Q: What does ML-r²SCAN+rVV10 give for PtMg₂H₆ (space group Fm-3m)?
A: The Young's modulus E is 90 GPa.

Q: What does ML-r²SCAN+rVV10 give for CuCd₂GaRu₄Rb (space group P-6m2)?
A: The Young's modulus E is 66 GPa.

Q: What does ML-r²SCAN+rVV10 give for LaBN2 (space group P-1)?
A: The Young's modulus E is 168 GPa.

Q: What does ML-r2SCAN give for Mo₆MgLa₂ (space group P-3m1)?
A: The Young's modulus E is 92 GPa.